formula; symmetry; functional; static k value
Al2SrSe4; P4/mmm, no. 123; ML-r2SCAN and r2SCAN+rVV10; 8.6
GaIn2Sb3; I-4m2, no. 119; ML-r2SCAN meta-GGA; 17.9
KCrP2S7; C2; ML-r2SCAN and HSE06; 9.2
Be4B6O12S; P6_3mc, no. 186; ML-r2SCAN, with HSE06's ε∞; 6.6
GaSrLuO4; R3m, no. 160; ML-r2SCANh; 14.7
Pa2SrO6; C2/m, no. 12; ML-r2SCAN meta-GGA; 18.5
Ti7Mg3NaSiO16; P1, no. 1; ML-HSE06 hybrid DFT; 13.5
IrTaCa2O6; P2_1/c, no. 14; ML-r2SCAN+U, with HSE06's ε∞; 17.8
KLi3Te2; C2/m; ML-r2SCAN meta-GGA; 8.6
Ag7CuTm8P16S48; P-31c, no. 163; ML-r2SCAN and r2SCAN+rVV10; 9.5
Ba3YGaS6; R-3c; ML-r2SCAN and r2SCAN+rVV10; 15.1
Ag2SrGeS4; I222, no. 23; ML-r2SCAN and r2SCAN+rVV10; 12.3
TlInSe2; I4/mcm; ML-r2SCAN and r2SCAN+rVV10; 28.6
CdSbP; C2; ML-r2SCAN and r2SCAN+rVV10; 21.6
Sc4As2S3; P-3m1, no. 164; ML-r2SCAN+rVV10; 21.7
NbAg3Te2S2; Cmm2, no. 35; ML-r2SCAN and r2SCAN+rVV10; 6.47
Mg4Al2V3Br20; C2/c; ML-r2SCAN+U+rVV10 and HSE06; 5.20
ZnMnIn4O8; F-43m; ML-r2SCAN+U and HSE06; 10.0
NdScTa2Mn4O12; P-1; ML-r2SCAN+U, with HSE06's ε∞; 32.3
ZrBaLi2F8; I-4, no. 82; ML-r2SCAN meta-GGA; 8.8
Ta6U2O19; Cmcm, no. 63; ML-r2SCAN meta-GGA; 36.2
In2Mg2Se2S5; C2/m, no. 12; ML-r2SCAN and r2SCAN+rVV10; 12.7
Cu2Cr4Si3O12; Pna2_1, no. 33; ML-r2SCAN+U, with HSE06's ε∞; 8.6
Fe3O2F4; Pm, no. 6; ML-r2SCAN+U and HSE06; 12.9